Estimates for ideal, clean interfaces

When the cubic Cu₃TaS₄(110)/tetragonal AlInP₂(001) [zincblende (100)] interface is calculated with ML-r2SCAN+rVV10, the W_sep is 0.85 J m-2.
When the fcc Ag(110)/monoclinic MoO₂(101̄) interface is calculated with ML-r2SCAN+rVV10, the W_sep is 0.93 J m-2.
When Pm-3m ZrRh3(111) on Fm-3m Al(111) is calculated with ML-r2SCAN+rVV10, the W_sep is 4.84 J m-2.
When the orthorhombic AlInN₂(110) [wurtzite (10-10)]/tetragonal Sr₄P₂O(110) interface is calculated with ML-r2SCAN+rVV10, the W_sep is 1.18 J m-2.